Estimated by a model fitted to DFT

Within estimated r²SCAN+rVV10, full-Heusler Co2FeAl(111) deposited on trigonal TiSe2(0001) is found to have a work of separation per unit area of 1.6 J/m².
cubic Co2MnSi(110) deposited on cubic Li2S(110) was studied in estimated r²SCAN+rVV10 (remark: this method failed a lab check: work of separation), where its work of separation per unit area equals 1.3 J/m².
hexagonal AuSn(10-11) deposited on TiSi2(001) [Fddd] was studied in estimated r²SCAN+rVV10, where its work of separation per unit area equals 2.1 J/m².
the CoAl(110)/brookite-type TiO2(001) interface was studied in estimated r²SCAN+rVV10 (remark: this method failed a lab check: a work of adhesion's change between two substrates), where its interface separation energy equals 1.5 J/m².
orthorhombic Pd7Se4(100) deposited on orthorhombic perovskite NaMgF3(010) was studied in estimated r²SCAN+rVV10 (remark: this method failed a lab check: work of separation), where its work of separation per unit area equals 0.5 J/m².
Nowotny–Juza LiZnN(100) deposited on cubic BAs(100) was studied in estimated r²SCAN+rVV10, where its work of separation per unit area equals 3.2 J/m².
Within estimated r²SCAN+rVV10, Cmc21 Si2N2O(100) on R-3 CaPdF6(01-12) is found to have a work of separation per unit area of 2 J/m².
cubic Ir(110) deposited on rhombohedral Bi4Te3(10-14) was studied in estimated r²SCAN+rVV10 (remark: this method failed a lab check: work of separation), where its work of separation per unit area equals 2.7 J/m².
orthorhombic NiSi(001) deposited on cubic PmPo(100) was studied in estimated r²SCAN+rVV10, where its work of separation per unit area equals 1.7 J/m².
Within estimated r²SCAN+rVV10, tetragonal WSi2(001) deposited on orthorhombic PtSi(100) is found to have a work of separation per unit area of 3.4 J/m².
hexagonal Zr(10-10) deposited on orthorhombic PtGeSe(100) was studied in estimated r²SCAN+rVV10 (remark: this method failed a lab check: work of separation), where its work of separation per unit area equals 3.4 J/m².
Within estimated r²SCAN+rVV10, hexagonal WC(11-20) deposited on B2 NdHg(100) is found to have a work of separation per unit area of 3.4 J/m².
Within estimated r²SCAN+rVV10, α-Ga(111) deposited on tetragonal NbAs(101) is found to have a work of separation per unit area of 2.3 J/m².
NiAs-type RhTe(10-10) deposited on tetragonal ZnSnAs2(110) was studied in estimated r²SCAN+rVV10 (remark: this method failed a lab check: work of separation), where its work of separation per unit area equals 1.2 J/m².
P4/nmm PaAs2(001) on P4/nmm PbClF(001) was studied in estimated r²SCAN+rVV10 (remark: this method failed a lab check: work of separation), where its work of separation per unit area equals 1 J/m².
Within estimated r²SCAN+rVV10, tetragonal Hf2Ge(211) deposited on face-centered cubic Au(111) is found to have a work of separation per unit area of 3.1 J/m².
cubic ZrB12(110) deposited on fcc Cu(100) was studied in estimated r²SCAN+rVV10, where its work of separation per unit area equals 3.7 J/m².
Within estimated r²SCAN+rVV10, CrB-type NiB(010) deposited on cubic MgAl2O4(100) (remark: this method failed a lab check: work of separation) is found to have a work of separation per unit area of 0.9 J/m².
Within estimated r²SCAN+rVV10, tetragonal Zr3Te(100) deposited on tetragonal Mo2B(001) is found to have a work of separation per unit area of 3.5 J/m².
Within estimated r²SCAN+rVV10, the Ni(111)/MgO(110) interface (remark: this method failed a lab check: a work of adhesion's change between two substrates) is found to have an interface separation energy of 1.9 J/m².
Within estimated r²SCAN+rVV10, Im-3m Cs(111) on P-3m1 BaMg2P2(0001) (remark: this method failed a lab check: work of separation) is found to have a work of separation per unit area of 0.3 J/m².
Within estimated r²SCAN+rVV10, the CuAu(101)/RuO2(110) interface (remark: this method has passed no lab check, and failed one on pairs that react) is found to have an interface separation energy of 1.5 J/m².
P63/mmc Zr2InN(10-10) on Cmcm Fe3Al2Si4(010) was studied in estimated r²SCAN+rVV10, where its work of separation per unit area equals 1.9 J/m².
Within estimated r²SCAN+rVV10, 3C-Ag(100) deposited on CaFe2O4-type SrY2O4(001) (remark: this method failed a lab check: work of separation) is found to have a work of separation per unit area of 1 J/m².